Estimated by a model fitted to DFT

m-HfO₂, Fe(Hf)-Nᵢ associate by estimated HSE -> pair binding energy (energy released on pairing) for neutral pair from neutral constituents 2.48 eV